Calculated results with some random noise added

formula	system	theory	remark	complex binding energy (isolated defects minus complex) for neutral pair from neutral constituents [eV]
m-HfO2	Mg_Hf–Si_Hf center	approximate hybrid DFT (HSE06)	the host may rearrange around Mg_Hf–Si_Hf(0)	0.84